Estimates, from a fitted model

For each compound: ML-estimated Debye temperature θ_D [K]; ML-estimated bulk modulus B [GPa]; ML-estimated enthalpy of formation from the elements [eV/at.]; ML-estimated melting temperature [kelvins]
MnBiS is 167 37.4 -0.51 1073
YbIn4Ir is 207 84 -0.47 1238
AlPd$_{2}$Pb is 166 109 -0.57 1213
SrAl$_{0.17}$Ga$_{1.83}$ is 282 46.4 -0.45 1235
YTlTe is 174 48.7 -1.03 1501
Nd$_{2}$MnSi$_{3}$ is 345 94 -0.74 1655
YNi$_{6}$Sn$_{6}$ is 328 117 -0.39 1376
Nb$_{0.58}$Ti$_{0.42}$Se$_{2}$ is 228 48.4 -1.06 1485
HfFe1.92Ni0.08 is 380 164 -0.29 2024
Ni$_{4}$Sb$_{7.32}$Sn$_{4.68}$ is 251 81 -0.22 938
TmAl$_{6}$ is 418 81 -0.25 1299
Cd$_{2}$Sn is 176 45.9 -0.01 522
Ba$_{0.3}$K$_{0.7}$SbO$_{3}$ is 481 119 -2.06 1602
YGe$_{2}$Os$_{3}$ is 321 205 -0.33 2102
TbPtSb$_{2}$ is 213 98 -0.94 1643
Co2Ni2P is 397 203 -0.36 1366
MoY$_{0.01}$N$_{0.99}$ is 637 346 -0.50 2172
CrGeP$_{2}$O$_{9}$ is 501 43.7 -2.30 1194
SnPd$_{2}$Rh is 274 180 -0.48 1612
Y$_{3}$GaW$_{3}$ is 250 103 -0.15 1678
Pt$_{3}$Pb$_{2}$ is 192 133 -0.28 1209
Co$_{19}$Cr$_{19}$F$_{9}$Fe$_{19}$Ni$_{34}$ is 421 168 -0.31 1414
FeH$_{3}$ is 734 107 0.08 793
BiS (Fm$\bar{3}$m, no. 225) is 159 51 -0.28 957
Nb2Ir3Si2 is 318 257 -0.74 2144
TmAuZn4 is 280 99 -0.43 1243
Be3Al2Ge5.4Si0.6O18 is 615 153 -2.52 1768
La4AlPt is 175 48.1 -0.61 1205
LiReSi is 336 124 -0.29 1720
LiSc$_{3}$CSeN$_{4}$ is 414 88 -1.43 1662
CoRuAlSi (F$\bar{4}$3m, no. 216) is 567 227 -0.64 1862
TiFe$_{0.95}$Ge$_{0.05}$Co$_{0.25}$Sb is 372 129 -0.50 1519